Estimates for ideal, clean interfaces

According to ML-estimated r2SCAN+rVV10, SrMg (110) [Pm-3m] deposited on neodymium aluminate (10-14) [R-3c] (remark: this method failed a lab check: work of separation) has a work of separation of 1.29 J/m².
According to ML-estimated r2SCAN+rVV10, niobium (100) [Im-3m] deposited on TiGa<sub>3</sub> (101) [I4/mmm] has a work of separation of 3.77 J/m².
According to ML-estimated r2SCAN+rVV10, lanthanum ferrite (100) [Pnma] deposited on osmium diantimonide (110) [Pnnm] has a work of separation of 0.68 J/m².
At the ML-estimated r2SCAN+rVV10 level, nickel nitride (11-21) [P6<sub>3</sub>22] deposited on Mn<sub>2</sub>Au (110) [I4/mmm] shows a work of separation of 3.31 J/m².
According to ML-estimated r2SCAN+rVV10, Pm-3m HfIr3(111) on P6/mmm ThIr5(0001) has a work of separation of 5.68 J/m².
According to ML-estimated r2SCAN+rVV10, P4/mmm NbRu(101) on Cmcm NiB(010) has a work of separation of 4.04 J/m².
At the ML-estimated r2SCAN+rVV10 level, YbHg (111) [Pm-3m] deposited on arsenic (0001) [R-3m] shows a work of separation of 1.19 J/m².
According to ML-estimated r2SCAN+rVV10, Zr<sub>2</sub>Ni (110) [I4/mcm] deposited on 4H silicon carbide (10-10) (remark: this method failed a lab check: work of separation) has a work of separation of 4.1 J/m².
At the ML-estimated r2SCAN+rVV10 level, Ta<sub>3</sub>AlC<sub>2</sub> (0001) [P6<sub>3</sub>/mmc] deposited on BaPd (111) [Cmcm] shows a work of separation of 2.43 J/m².
According to ML-estimated r2SCAN+rVV10, Ni<sub>5</sub>Ge<sub>3</sub> (100) [C2] deposited on Sc<sub>3</sub>InN (110) [Pm-3m] has a work of separation of 3 J/m².
According to ML-estimated r2SCAN+rVV10, NbIr (101) [P4/mmm] deposited on KNdS<sub>2</sub> (10-14) [R-3m] (remark: this method failed a lab check: work of separation) has a work of separation of 1.33 J/m².
At the ML-estimated r2SCAN+rVV10 level, cadmium sulfide (10-10) [P6<sub>3</sub>mc] deposited on silica (100) [P4<sub>1</sub>2<sub>1</sub>2] shows a work of separation of 1.75 J/m².
According to ML-estimated r2SCAN+rVV10, CaMgC<sub>2</sub>O<sub>6</sub> (10-11) [R-3] deposited on gallium oxide (01-12) [R-3c] has a work of separation of 1.02 J/m².
At the ML-estimated r2SCAN+rVV10 level, Zr<sub>9</sub>S<sub>2</sub> (001) [I4<sub>1</sub>/amd] deposited on Ca<sub>3</sub>PN (100) [Pm-3m] (remark: this method failed a lab check: work of separation) shows a work of separation of 2.16 J/m².
According to ML-estimated r2SCAN+rVV10, titanium monoboride (101) [Pnma] deposited on magnesium fluoride (100) [P4<sub>2</sub>/mnm] (remark: this method failed a lab check: work of separation) has a work of separation of 1 J/m².
According to ML-estimated r2SCAN+rVV10, silver gallium selenide (101) [I-42d] deposited on RbO (001) [Immm] has a work of separation of 0.31 J/m².